TiNbNi2 (P4/mmm, no. 123) / ML-r²SCAN / E_f -0.24 eV/atom
PtInGe (R-3m, no. 166), Ge vacancy diffusion, path: the easiest / ML-r²SCAN on a learned potential's paths / E_mig 1.29 eV
Au3Ge2Ga(103) slab (P4/mmm, no. 123) / ML-r²SCAN+rVV10 / work function φ 4.69 eV
K2YZrBSe6 (P4/mmm, no. 123) / ML-HSE / estimated E_g 1.09 eV
a-Ga17Ge3Se64Te16 / an ML model of a learned potential / ρ_mass 4.64 g/cc
MnAg3Sn4 (P-3m1, no. 164) / ML-r²SCAN / G-modulus 21.1 GPa
CaCdAs8(001) slab (P-1, no. 2) / ML-r²SCAN+rVV10 / ionization potential 4.05 eV
Pd7CuP2 (I4/mmm, no. 139) / ML-r²SCAN / bulk modulus B_0 174 GPa
Sc7Zn21Te8Ru8 (Cmm2, no. 35) / ML-r²SCAN / G-modulus 44.8 GPa
Ca(SO2)2(SbF6)2 (Fdd2, no. 43) / ML-r²SCAN+U (remark: without LO-TO splitting) / highest Γ-point phonon frequency 1313 1/cm
Cu8Ge7SiO8N8 (Cm), (010) surface / ML-r²SCAN / ionization potential 5.36 eV
CuMnP2S6 (C2, no. 5) / ML-HSE / estimated E_g 0.28 eV
BP (001)/MnAs interface / ML-r²SCAN / energy per unit interface area 2.15 J/m2
ordered Ba0.5Ca0.5CrO4 (I-4m2, no. 119) / ML-HSE / estimated E_g 3.81 eV
BiNiF5 (C2/c, no. 15) / ML-r²SCAN+U / hole effective mass m_h* 3.7 m₀
TaCoSi2 (Pbam), (211) surface / ML-r²SCAN / work function φ 4.55 eV
amorphous 36.1B2O3-63.9GeO2 (mol%) / ML-r²SCAN+rVV10 (remark: a learned potential made the glass) / Young's modulus E 33.6 GPa
Li2CaSiO4 (P6_3/mcm, no. 193) / ML-r²SCAN+rVV10 / low-frequency dielectric constant 8.0
TiCdAl2As4 (I-4, no. 82), O atom occupying an As lattice site / ML-HSE (remark: further charges may be stable) / (1-/0) charge transition level above the VBM 1.20 eV
Sc3Pd(001) slab (Pnma, no. 62) / ML-r²SCAN / γ_surf 1.41 J/m2
Mg2CdZn2Te5 (I-4m2), Ni on Mg's site, in the growth that favours it most / ML-r²SCAN+rVV10 with HSE06 band edges (remark: further charges may be stable) / E_form (E_F at midgap) 0.75 eV
amorphous Zr75Fe16Ta4W5 / ML-r²SCAN (remark: a learned potential made the glass) / mass density ρ_m 7.52 g/cc
BiNbO4 (Pbcn, no. 60), native O interstitial, in the growth limit that most favours this defect / ML-r²SCAN with HSE06 band edges (remark: further charges may be stable) / E_form (E_F at midgap) 1.81 eV
P2/c ScNbO4(110) on P2/c InTaO4(010) / ML-r²SCAN+rVV10 with HSE06 band edges / valence band offset (film relative to the substrate) 0.07 eV